| compound | space group | method | effective hole mass for density of states calculations [m₀] |
|---|---|---|---|
| KTl₃Se₂ | C2/m | ML-r2SCAN+rVV10 | 1.43 |
| MnSnF₄ | C2/c | ML-r2SCAN+U | 6.1 |